A fitted model's guesses for real and hypothetical materials (not first-principles results)

ML-r2SCAN+rVV10 run on monoclinic C4H10Cl2N6O4Mg (space group P21/c) finished: energy difference between the first and second conduction bands = 0.01 eV
ML-r2SCAN+rVV10 run on Rb2PaOCl5 (space group I4mm) finished: energy difference between the first and second conduction bands = 0.11 eV